Surrogate-model predictions

## Co(111) [Fm-3m] on a NiGe(011) [Pnma] substrate
ML-estimated r2SCAN+rVV10 results
W_sep: 2.9 J/m2

## FePt(001) [P4/mmm] on a Zr5Ge3(10-10) [P6_3/mcm] substrate
ML-estimated r2SCAN+rVV10 results
W_sep: 4.5 J/m2

## P63/mmc AlTi4N3(0001) on R3m InSe(0001)
ML-estimated r2SCAN+rVV10 results
remark: this method failed a lab check: work of separation
W_sep: 2.4 J/m2

## Cu(110) [Fm-3m] on a Ta5B6(111) [Cmmm] substrate
ML-estimated r2SCAN+rVV10 results
W_sep: 3.9 J/m2